Estimated by a model fitted to DFT

| Compound | Space group | Case | Theory | Migration barrier [eV] |
|---|---|---|---|---|
| orthorhombic Si2N2O | - | Ru_i migration, doubly positive | ML-predicted r2SCAN | 0.88 |
| rhombohedral YOF | - | Na_i migration, singly positive | estimated r2SCAN | 1.62 |
| ordered zinc-blende Si0.5Ge0.5 | - | Mn_i migration, singly negative | ML-estimated r2SCAN | 0.74 |
| tetragonal SnO | - | Mo_i migration, net charge +4 | ML-r2SCAN | 1.24 |
| tetragonal SrTiO3 | - | diffusion of oxygen-site selenium via oxygen vacancies, net charge 0 | ML-predicted r2SCAN | 2.26 |
| 4H-SiC | - | Ca_i migration, doubly positive | ML-estimated HSE06 | 2.45 |
| zinc-blende AlAs | - | Ru_i migration, singly positive | ML-r2SCAN | 0.94 |
| anatase TiO2 | - | Cr_i migration, doubly positive | ML-estimated HSE06 | 1.1 |
| In2O3 | Ia-3 | As migration by the vacancy mechanism, bixbyite, on In's site, paired with a vacancy of In, charge -3 | ML-estimated HSE06 | 2.43 |
| fluorite-type CaF2 | - | N_i migration, triply positive | ML-predicted HSE06 | 1.08 |
| ordered crystalline InGaZnO4 | - | Ti_i migration, triply positive | ML-estimated HSE06 | 1.38 |
| bulk 2H-MoS2 | - | Ta_i migration, net charge 0 | ML-r2SCAN | 1.49 |
| rhombohedral LiTaO3 | - | B_i migration, singly positive | ML-predicted HSE06 | 1.29 |
| zinc-blende GaSb | - | diffusion of gallium-site silicon via gallium vacancies, doubly negative | ML-estimated r2SCAN | 1.86 |
| cuprite Cu2O | - | Br_i migration, singly positive | surrogate r2SCAN | 0.41 |
| diamond-cubic Ge | - | Ru_i migration, singly positive | estimated r2SCAN | 0.58 |